Machine-learning estimates for materials that may not exist (not first-principles results):

Task: estimate the ML-r2SCAN+U and HSE06 result for K4V2O7 (C2/m).
Answer: static k value 8.1

Task: estimate the ML-r2SCAN result for amorphous Zr56W44 (remark: a learned potential made the glass).
Answer: mass density (ρ) 10.98 g/cm^3

Q: What does ML-HSE06 + SOC give for In0.875Ga0.125As/AlAs0.625Sb0.375 on InP(001) (remark: this method failed a lab check)?
A: The valence band offset of the first layer with respect to the second layer is 0.18 eV.

Task: estimate the ML-r2SCAN and r2SCAN+rVV10 result for Br₃CaTl (Cmcm).
Answer: static k value 11.6

Q: What does ML-r2SCAN+rVV10 give for B₃₂H₁₆I₂N₈Sn (P-1)?
A: The electron effective mass m* is 3.8 m_0.

Q: What does ML-DD-RSH-CAM give for a missing S atom (V(S)) in Hf₂S₆Te (C2/m) (remark: further charges may be stable)?
A: The acceptor ionization energy (-1/0) is 1.48 eV.

Task: estimate the ML-r2SCAN result for a (10-13)-oriented surface of Cu₂GeMg (P6₃/mmc).
Answer: electron work function 4.01 eV

Task: estimate the ML model of a learned potential result for a-Sb₄₃Se₂₈Ge₁₅Si₁₄.
Answer: mass density (ρ) 4.90 g/cm^3

Q: What does ML-r2SCAN give for Au/Ca site exchange in Au₂CaMg (P4/mmm) (charge: 0)?
A: The site-exchange energy for two neighboring atoms is 1.68 eV.

Q: What does ML-r2SCAN give for Cu₃Si₂Sr₂ (C2/m)?
A: The predicted energy gap is 0.00 eV.

Task: estimate the ML-HSE06 + SOC result for the cadmium selenide–Zn₀.₁₂₅Cd₀.₂₅Mg₀.₆₂₅Te heterointerface on a (110) CdTe substrate (remark: this method failed a lab check).
Answer: valence band offset of the first layer with respect to the second layer -0.14 eV

Task: estimate the ML-r2SCAN result for AsHo₉O₉Sb₂ (I-4) (remark: without LO-TO splitting).
Answer: maximum zone-center phonon frequency (no LO-TO splitting) 580 cm⁻¹

Q: What does ML-r2SCAN give for BiClF₃Rb (Pbca)?
A: The electron effective mass m* is 1.50 m_0.

Task: estimate the ML-r2SCAN result for CaScCo (P4/nmm).
Answer: bulk modulus B_0 38.9 GPa

Q: What does ML-r2SCAN with HSE06 band edges give for Dy on Gd's site in K2BaGd2O5 (R3m) (remark: further charges may be stable; 4f levels left out)?
A: The donor level (0/+1) above E_v is 0.63 eV.

Task: estimate the ML-r2SCAN result for a (310)-oriented surface of HfMo₄N₆Sc (Pbcn).
Answer: surface formation energy 2.16 J/m2

Task: estimate the ML-r2SCAN result for a dilute Rh solute in Cu (Fm-3m).
Answer: enthalpy of solution from the pure element 0.00 eV

Task: estimate the ML model of a learned potential result for a-Se₆₂Ga₂₀As₁₈.
Answer: mass density (ρ) 4.45 g/cm^3

Q: What does ML-r2SCAN with HSE06 band edges give for Tl on the Lu site (Tl(Lu)) in ClLu₂O₄Tl (P4/mmm) (in the growth regime where the defect forms most readily) (remark: further charges may be stable)?
A: The formation energy with the Fermi level at midgap is 0.86 eV.

Task: estimate the ML-r2SCAN with hybrid band edges result for the a-MgSiO₃/gallium nitride interface (remark: a learned potential made the glass; this method failed a lab check).
Answer: ΔE_c (insulator relative to the semiconductor) 3.03 eV

Task: estimate the ML-HSE06 result for a (010)-oriented surface of BeBi₃KSc₁₀Te₂₁ (Cm) (from the bulk band edges).
Answer: IP 5.31 eV

Q: What does ML-r2SCAN give for a (001)-oriented surface of Al₃Rh₂Y₂ (C2/m)?
A: The electron work function is 3.69 eV.

Q: What does ML-r2SCAN give for crystalline ScWN2 on amorphous HfO2 (remark: a learned potential made the glass)?
A: The work of separation with slabs frozen at the interface geometry is 2.40 J/m2.

Task: estimate the ML-HSE06 result for Cl₁₆HfPtThZr (Pnma).
Answer: ion-clamped dielectric constant 3.49